Within ML-HSE06, perovskite NaCoF₃ is found to have a predicted bandgap of 5.0 eV.

NaSr₁₅Cu₈O₂₄ (C2) was studied in ML-HSE06, where its predicted bandgap equals 2.0 eV.

Within ML-HSE06, Ba₂Ca₃Bi₂Cu₄O₁₂ (R-3m) is found to have a predicted bandgap of 1.7 eV.

Cu2MgSiTe4 (I-4) was studied in ML-HSE06, where its predicted bandgap equals 1.6 eV.

Within ML-HSE06, Y₂O₂(CO₃) (P-1) is found to have a predicted bandgap of 6.1 eV.

Within ML-HSE06 with spin-orbit coupling, SnGeSe₂ (P3m1) is found to have a predicted bandgap of 0.5 eV.

Within ML-HSE06, Y₄PtAl₃ (Pmm2) is found to have a predicted bandgap of 0.0 eV.

FeSn₂O₂F₂ (C2/m) was studied in ML-HSE06, where its predicted bandgap equals 2.3 eV.

Within ML-DD-RSH-CAM with spin-orbit coupling, CoCa₂O₃ (R-3m) is found to have a predicted bandgap of 5.1 eV.

Within ML-HSE06+D3, SbPTe₂S (P2₁/c) is found to have a predicted bandgap of 1.1 eV.

TlPuCuTe₄ (P4/nmm) was studied in ML-HSE06, where its predicted bandgap equals 0.0 eV.

Within ML-HSE06, TiRuMnAl (F-43m) is found to have a predicted bandgap of 0.0 eV.